ML-DFT (r2SCAN) gives O6 Y3 Zn1 (space group Cmc21, #36) a Fermi velocity vF (rms) of 1.16 ×10⁵ m/s.